Surrogate-model predictions for materials that may not exist (not first-principles results)

K2NpO2Cl4 (C2/m, No. 12) by ML-HSE06 -> estimated bandgap energy 3.44 eV
ordered GaAs0.25Sb0.75 (P-43m, No. 215) by ML-r2SCAN -> average linear thermal expansion coefficient at 300 K 6.9 ppm/°C
In2CrTeO8 (Cmmm) by ML-HSE06 -> optical dielectric constant 4.64
Zn-Cu-Sn compound ZnCuSn (F-43m, No. 216), (110) face by ML-r2SCAN -> surface energy γ 0.94 J m⁻²
ordered TaZnSi1.5Sn0.5N5 (P2/c, No. 13), (100) face by an ML model of the study of adsorption in HSE06+D4 (starting from r2SCAN's structures) -> hydrogen adsorption energy E_ads at the HSE06-D4 level -0.63 eV
rubidium radium arsenide (RbRaAs) (P6_3/mmc, No. 194) by ML-HSE06 -> optical dielectric constant 7.53
MnMg4Ga8Ge3As16 (I-4m2, No. 119) by ML-HSE06 -> estimated bandgap energy 0.09 eV
In3Se4S (R-3m) by ML-r2SCAN+rVV10 -> formation enthalpy -0.57 eV per atom
K2CaP2O6 (C2/m, No. 12) by ML-r2SCAN -> high-frequency dielectric constant ε∞ (r2SCAN) 2.59
magnesium aluminate (MgAl2O4) (Fd-3m, No. 227), Al_Mg defect by ML-r2SCAN with HSE06 band edges (remark: further charges may be stable) -> (0/+) level relative to the valence band maximum 7.10 eV
interface between Ni(001) and MgWO4(−111) by ML-r2SCAN+rVV10 (remark: this method failed a lab check) -> work of separation 1.29 J m⁻²
potassium mercury fluoride (K6HgF8) (C2/m, No. 12) by ML-r2SCAN (remark: without LO-TO splitting) -> highest optical phonon frequency at Γ 334 cm-1
lanthanum bismuth fluoride (LaBiF6) (P6_522, No. 179) by ML-r2SCAN+U -> estimated bandgap energy 5.79 eV
YIn2(BO3)3 (P-3c1, No. 165), H_i defect by ML-r2SCAN with HSE06 band edges (remark: further charges may be stable) -> (0/+) level relative to the valence band maximum 4.20 eV
Mg3Sn2ZrN6 (C2/m) by ML-r2SCAN -> static k value 32.4
amorphous Mg57Al36As7 oxide by ML-r2SCAN (remark: a learned potential made the glass) -> ΔEf -2.88 eV per atom
orthorhombic Pb3O4(100)/tetragonal Ga2AsP(100) [zincblende (110)] stack by ML-r2SCAN+rVV10 with HSE06 band edges -> valence band offset Ev(Pb3O4) − Ev(Ga2AsP) -1.07 eV
cubic AuZn(110)/chalcopyrite MgGeP2(110) Schottky contact by ML-r2SCAN+rVV10 with HSE06 band edges (remark: this method failed a lab check) -> electron barrier height 0.95 eV
cubic TiW(100) [bcc (100)]/zircon-type CaCrO4(101) interface by ML-r2SCAN+rVV10 (remark: this method failed a lab check) -> work of separation 3.32 J m⁻²
bilayer Re3Se4Br by ML-r2SCAN+rVV10 (remark: this method failed a lab check) -> work of separation 0.334 J m⁻²
amorphous Al62Sn15Hf14Ge9 oxide by ML-r2SCAN+rVV10 (remark: a learned potential made the glass) -> energy of formation -2.88 eV per atom
NiGe/BAs(001) metal-semiconductor junction by ML-r2SCAN -> specific interfacial energy 1.07 J m⁻²
La3Pt8Bi (R3m) by ML-r2SCAN -> Drude plasma energy ħΩ_p 2.47 eV
GeTeSe glass (atomic ratio Ge:Te:Se = 43:23:34) by ML-r2SCAN+D3 (remark: a learned potential made the glass) -> estimated E_gap (excl. tail states) 1.23 eV
monoclinic BaBiO3(001)/6H SiC(0001)B interface by ML-r2SCAN+rVV10 (remark: this method failed a lab check) -> work of separation 3.08 J m⁻²
magnesium hafnium phosphide (Mg3Hf4P7) (C2/m, No. 12) by ML-PBEsol -> resistivity ρ at 300 K 34.3 μΩ·cm
AlAs0.875P0.125–Si0.5Ge0.46875Sn0.03125 heterointerface (substrate: GaAs(110)) by ML-HSE06 with spin–orbit coupling (remark: this method failed a lab check) -> conduction band offset Ec(Si0.5Ge0.46875Sn0.03125) − Ec(AlAs0.875P0.125) -0.09 eV
Rb2HgGeTe4 (R-3m), (10-11) surface, from the bulk band edges by ML-HSE06 -> IP 4.63 eV
ZnGeP2 (I-42d), Zn migration by the interstitial mechanism, charge: 2, path: the easiest by ML-r2SCAN on a learned potential's paths -> activation energy for migration 0.39 eV
interface between Sb(0001) and Ti-terminated Ti3AlC2(0001) by ML-r2SCAN+rVV10 (remark: this method failed a lab check) -> work of separation 2.13 J m⁻²
B17.7Al12.7Si8.1O61.6 glass by ML-r2SCAN with HSE06's shift (remark: a learned potential made the glass; this method failed a lab check) -> estimated Tauc optical gap 7.05 eV
Mg3Ga2Se6 (P21/c) by ML-r2SCAN+rVV10 -> formation enthalpy -1.08 eV per atom